Machine-learning estimates, not calculations

When Pm-3m RuAl(111) on Fd-3m YNi2(111) is calculated with ML-predicted r2SCAN+rVV10, the interface separation energy is 3.91 J/m^2. When a tetragonal SrO2(001)/trigonal CaMg2N2(0001) stack is calculated with ML-predicted r2SCAN+rVV10, the interface separation energy is 0.69 J/m^2. When P42/mnm IrO2(110) on P-3m1 Sc2C(01-11) is calculated with ML-predicted r2SCAN+rVV10, the interface separation energy is 5.62 J/m^2. When a cubic Nb3Sn(100)/hexagonal YSi2(10-11) stack is calculated with ML-predicted r2SCAN+rVV10, the interface separation energy is 3.07 J/m^2. We ran ML-predicted r2SCAN+rVV10 on a trigonal CaIr2P2(10-10)/SnSe(100) [Pnma] stack and found that its interface separation energy is 1.09 J/m^2. When I-42m Cu2HgGeS4(110) on Cc Ga2Se3(010) is calculated with ML-predicted r2SCAN+rVV10, the interface separation energy is 0.86 J/m^2. When a β-DyH2(110)/cubic LaRh2(100) stack is calculated with ML-predicted r2SCAN+rVV10, the interface separation energy is 2.44 J/m^2. We ran ML-predicted r2SCAN+rVV10 on Cc Cu2SiSe3(010) on P-4m2 AlGaAs2(112) [zincblende (110)] and found that its interface separation energy is 1.52 J/m^2. We ran ML-predicted r2SCAN+rVV10 on R-3m Sb(0001) on R-3 MnTiO3(0001) (remark: this method failed a lab check: work of separation) and found that its interface separation energy is 0.56 J/m^2. When Pt(111) in contact with FeB-type TiB(101) is calculated with ML-predicted r2SCAN+rVV10 (remark: this method has passed no lab check, and failed one on pairs that react), the work of interfacial separation per unit area is 4.55 J/m^2. We ran ML-predicted r2SCAN+rVV10 on Al(111) on NbB(111) (CrB structure) (remark: this method has passed no lab check, and failed one on pairs that react) and found that its work of interfacial separation per unit area is 3.26 J/m^2. When Li(110) in contact with fluorite-type CoSi2(111) is calculated with ML-predicted r2SCAN+rVV10 (remark: this method has passed no lab check, and failed one on pairs that react), the work of interfacial separation per unit area is 2.48 J/m^2. When Ca(001) on LiYF4(112) (scheelite structure) is calculated with ML-predicted r2SCAN+rVV10 (remark: this method failed a lab check: a work of adhesion's change between two substrates), the work of interfacial separation per unit area is 0.64 J/m^2. We ran ML-predicted r2SCAN+rVV10 on a cubic Co2MnSi(110)/cubic InSb(100) stack (remark: this method failed a lab check: work of separation) and found that its interface separation energy is 1.78 J/m^2. We ran ML-predicted r2SCAN+rVV10 on a hexagonal ScB2(11-20)/SiO2(001) [I-42d] stack (remark: this method failed a lab check: work of separation) and found that its interface separation energy is 2.72 J/m^2. When a hexagonal Tm(10-10)/C49 ZrSi2(010) stack is calculated with ML-predicted r2SCAN+rVV10, the interface separation energy is 3.6 J/m^2. We ran ML-predicted r2SCAN+rVV10 on a cubic LaSe(100)/full-Heusler Co2FeAl(110) stack and found that its interface separation energy is 2 J/m^2. We ran ML-predicted r2SCAN+rVV10 on a hexagonal YSi2(11-20)/hcp Er(0001) stack and found that its interface separation energy is 2.58 J/m^2. When a tetragonal MnAl(001)/orthorhombic BiTi8O7(010) stack is calculated with ML-predicted r2SCAN+rVV10, the interface separation energy is 2.42 J/m^2. We ran ML-predicted r2SCAN+rVV10 on a hexagonal YSi2(10-11)/tetragonal BaS3(101) stack (remark: this method failed a lab check: work of separation) and found that its interface separation energy is 0.96 J/m^2. We ran ML-predicted r2SCAN+rVV10 on an orthorhombic NiGe(001)/tetragonal Mo2N(001) stack and found that its interface separation energy is 2.91 J/m^2. When Zr(0001) in contact with Sn-ended orthorhombic perovskite-type CaSnO3(010) is calculated with ML-predicted r2SCAN+rVV10 (remark: this method failed a lab check: a work of adhesion's change between two substrates), the work of interfacial separation per unit area is 5.12 J/m^2. When a tetragonal Ta2Si(101)/marcasite-type NiSb2(110) stack is calculated with ML-predicted r2SCAN+rVV10, the interface separation energy is 3.15 J/m^2. We ran ML-predicted r2SCAN+rVV10 on NiAl(110) on AlN(10−10) (wurtzite structure) (remark: this method failed its lab check) and found that its work of interfacial separation per unit area is 2.27 J/m^2.